Surrogate-model predictions

[ML-estimated HSE06] zinc-blende CdTe, complex of F on the Te sublattice and Y occupying one Cd site at nearest-neighbour separation: binding energy evaluated at the conduction band's bottom = 0.88 eV
[ML-HSE06] wurtzite zinc oxide, complex of a carbon-on-zinc substitution and a vanadium interstitial defect: binding energy (positive if they attract) (between neutral defects) = 2.13 eV
[surrogate HSE06] β-Ga2O3, C on O's site next to Fe on Ga's site: binding energy (positive if they attract) (C_O(0) + Fe_Ga(0) → C_O–Fe_Ga(0)) = 0.02 eV
[ML-HSE06] θ-Al2O3, Ga on Al's site next to Sb on Al's site: binding energy (positive if they attract) (Ga_Al(0) + Sb_Al(+2) → Ga_Al–Sb_Al(+2)) = -0.02 eV
[ML-HSE06] alpha-GaN, yttrium replacing a gallium atom paired with a vacancy on the nitrogen site (remark: shallow levels aren't counted): transition level above valence band (+1/0) = 2.7 eV
[ML-estimated r2SCAN] HfO2 (space group Pca21), Si migration by the vacancy mechanism, polar orthorhombic, on O's site, paired with a vacancy of O, charge -2: migration energy = 3.17 eV
[ML-HSE06] wurtzite AlN, Re replacing an Al atom paired with Zn at an Al site (remark: shallow levels aren't counted): charge transition level (-1/-2) below the conduction band minimum = 0.5 eV
[ML-estimated HSE06] baddeleyite (ZrO2), Nb-on-Zr substitution in the first coordination shell of the Nb_Zr substitutional defect: binding energy (Fermi level at the host's own trapped hole's level) = -0.08 eV
[ML-r2SCAN] GeO2 (space group P42/mnm), migration of interstitial Cr, rutile, charge +3: migration barrier = 1.74 eV
[ML-predicted HSE06] orthorhombic YF3, substitutional S on the F sublattice diffusing with a F vacancy, q = 0: migration barrier = 1.19 eV
[surrogate HSE06] zinc-blende GaAs (space group F-43m), Ti on Ga's site next to a vacancy of As: energy gain upon Ti_Ga(0) + v_As(+1) → Ti_Ga–v_As(+1) = 0.58 eV
[surrogate r2SCAN] Ir, substitutional Re on the Ir sublattice diffusing with a Ir vacancy, fcc: activation energy for migration = 2.54 eV
[surrogate HSE06] HfZrO4 (space group Pc), Ti_Hf substitution beside indium replacing a zirconium atom, an ordered alloy (remark: shallow levels aren't counted): ε(-2/-3) − E_V = 5.24 eV
[ML-estimated HSE06] α-quartz SiO2 (space group P3221), interstitial Cu next to interstitial O (remark: shallow levels aren't counted): -1/-3 thermodynamic level (from VBM) = 7.68 eV
[surrogate HSE06] rhombohedral perovskite LaAlO3, O vacancy immediately neighbouring C at a site normally held by La: binding energy (positive if they attract) (C_La(-2) + v_O(0) → C_La–v_O(-2)) = 1.46 eV
[ML-HSE06] germanium, interstitial O beside a S atom occupying a Ge site (remark: shallow levels aren't counted): ε(+1/0) referenced to the valence band edge = 0.3 eV